# ML estimates for possibly hypothetical materials (not calculations)

Q: What does ML-r²SCAN give for V on top of Ge (110)?
A: The interface energy is 0.32 J/m².

Task: estimate the ML-r²SCAN result for ScPt on top of GaSb (110).
Answer: interface energy 0.39 J/m²

Task: estimate the ML-r²SCAN result for Na on AlGaN2(0001).
Answer: interface energy 1.22 J/m²

Q: What does ML-r²SCAN give for CoSn2 on top of SiGe (110)?
A: The interface energy is 0.69 J/m².

Task: estimate the ML-r²SCAN result for NbN on AlP(001).
Answer: interface energy 0.27 J/m²

Task: estimate the ML-r²SCAN result for Pt2Sn3 on top of ZnTe (110).
Answer: interface energy 0.80 J/m²

Task: estimate the ML-r²SCAN result for TiTe on top of GaAs (110).
Answer: interface energy 0.22 J/m²

Q: What does ML-r²SCAN give for Nb2Se3 on top of ZnO (10-10)?
A: The interface energy is 0.76 J/m².

Task: estimate the ML-r²SCAN result for ZrSi on top of InAs (001).
Answer: interface energy 0.47 J/m²

Task: estimate the ML-r²SCAN result for Rh2Sb on top of α-Ga2O3 (11-20).
Answer: interface energy 1.65 J/m²

Q: What does ML-r²SCAN give for Cr3Si on SiGe(110)?
A: The interface energy is 1.86 J/m².

Q: What does ML-r²SCAN give for GdB6 on top of β-Ga2O3 (100)?
A: The interface energy is -2.25 J/m².